a β-AlGaO3/β-(In0.125Ga0.875)2O3 heterostructure on β-Al0.25Ga1.75O3(010) was studied in an ML model of a dielectric-dependent hybrid + spin-orbit coupling (remark: this method failed a lab check), where its electron barrier from the first layer into the second equals -1.36 eV.

Within ML-r2SCAN, a dilute Mo solute in Cu (space group Fm-3m) is found to have a heat of solution from its element of 2.04 eV.

Within ML-r2SCAN, orthorhombic platinum cadmium selenide Pt5CdSe (space group Cmmm) is found to have a plasma frequency of 3.05 eV.

orthorhombic lutetium zirconium sulfide Lu2ZrS5 (space group Pnma) was studied in ML-HSE06, where its predicted band gap equals 2.03 eV.